Estimated by a model fitted to DFT

With estimated r2SCAN+rVV10, we obtain for Pm-3m Sc3InN(100) on P4/mbm Nb3Si2(100) a work of interfacial separation of 3.09 J m-2.

Calculations on Pnma PtSi(100) on Fm-3m HfO2(111) with estimated r2SCAN+rVV10 (remark: this method failed a lab check: work of separation) yield a work of interfacial separation of 1.75 J m-2.

Calculations on FeSi (100) deposited on LiO (10-12) with estimated r2SCAN+rVV10 yield a work of interfacial separation of 3.94 J m-2.

With estimated r2SCAN+rVV10, we obtain for F-43m ZnS(110) on Fm-3m RbF(100) a work of interfacial separation of 0.24 J m-2.

Calculations on YOF (0001) deposited on CaWO4 (112) with estimated r2SCAN+rVV10 yield a work of interfacial separation of 0.85 J m-2.

With estimated r2SCAN+rVV10, we obtain for Nb5Se4 (110) deposited on VFeSb (110) (remark: this method failed a lab check: work of separation) a work of interfacial separation of 1.69 J m-2.

Calculations on Fm-3m Xe(100) on P42/nmc ZrO2(100) with estimated r2SCAN+rVV10 yield a work of interfacial separation of 0.2 J m-2.

With estimated r2SCAN+rVV10, we obtain for LiGaO2 (100) (β-NaFeO2 type) with a Sn (100) overlayer (remark: this method failed a lab check: a work of adhesion's change between two substrates) a work of separation (WoS) of 1.19 J m-2.

With estimated r2SCAN+rVV10, we obtain for I41md TaP(001) on P6/mmm YB2(10-10) a work of interfacial separation of 6.56 J m-2.

Calculations on NaF (100) deposited on AgI (110) with estimated r2SCAN+rVV10 yield a work of interfacial separation of 0.19 J m-2.

With estimated r2SCAN+rVV10, we obtain for VN (110) (rock salt type) with a Pb (111) overlayer (remark: this method has passed no lab check, and failed one on pairs that react) a work of separation (WoS) of 1.52 J m-2.

With estimated r2SCAN+rVV10, we obtain for RhSi (111) deposited on Rh2P (111) a work of interfacial separation of 3.84 J m-2.

Calculations on β-W (100) deposited on ScTaO4 (010) with estimated r2SCAN+rVV10 (remark: this method failed a lab check: work of separation) yield a work of interfacial separation of 2.2 J m-2.

With estimated r2SCAN+rVV10, we obtain for NaBiO3 (0001) deposited on MnF2 (101) a work of interfacial separation of 0.44 J m-2.

With estimated r2SCAN+rVV10, we obtain for Ti-terminated Ti5Si3 (0001) (Mn5Si3 type) with a CuPd (110) overlayer (remark: this method has passed no lab check, and failed one on pairs that react) a work of separation (WoS) of 3.97 J m-2.

Calculations on Rb2Se (110) deposited on Sc2Se3 (001) with estimated r2SCAN+rVV10 yield a work of interfacial separation of 0.68 J m-2.